Note: every value here is a machine-learned estimate of the named method's result; none was calculated or measured. Some random noise has been added.

The estimated r²SCAN+rVV10 data give the relaxed work of separation (cost per unit area of detaching the film, with the impurity on the more favourable face) for Cr(110) bonded to Ta-terminated TaN(0001) (tungsten carbide type) with 2.7e14 N atoms per square centimetre in between (remark: this method has passed no lab check, and failed one on pairs that react) as 4.53 J m-2.
When the Ni-Cd pair (Ni(i)–Cd(Al)) in B3 aluminum arsenide is treated with estimated HSE06 hybrid DFT, the binding energy (positive if they attract) (between neutral defects) is 1.8 eV.
The estimated r²SCAN+rVV10 prediction for the relaxed work of separation (impurity left on the energetically preferred surface) of the Tl(0001)/Fe2P-type Pd2Si(0001) interface after the addition of an amount of C equivalent to 1.46 ML (remark: this method has passed no lab check, and failed one on pairs that react) is 1.07 J m-2.
Estimated HSE06 hybrid DFT | La_Ge-Li_i in diamond-cubic Ge | E_bind (neutral pair from neutral constituents, energy released on pairing) | about 1.7 eV
In the case of the ErS (relaxed from COD 1527342)/Si(111) heterointerface hosting the Co_i defect (remark: an idealized interface), the interface segregation energy (referenced to the dopant inside the semiconductor, negative if the best interface site attracts it) from estimated r2SCAN meta-GGA is -1.38 eV.
Estimated pairing energy (neutral pair from neutral constituents, positive if bound) for the Zr_i-Fe_Al complex in alpha-aluminum(III) oxide (estimated HSE06 hybrid DFT): 4.3 eV.
Evaluating the total association energy (energy released when the vacancy and all dopants come together, all species neutral) for a vacant site bordered by two S and two Be in substitutional positions in elemental silicon with estimated HSE06 hybrid DFT gives 8.8 eV.
Based on estimated HSE06 hybrid DFT, the binding energy for neutral defects (energy released on pairing) for an interstitial Cl atom next to Sb replacing F (Cl_i–Sb_F) in cubic CaF2 is estimated at 3.39 eV.
Here the interstitial detachment energy (cost of moving the added interstitial far from the cluster, all species neutral) for one Mo atom in an interstitial position held at the vacancy-dopant cluster P4V in diamond-cubic Ge (Fd3̄m, #227) is given by estimated HSE06 hybrid DFT as about 3.02 eV.
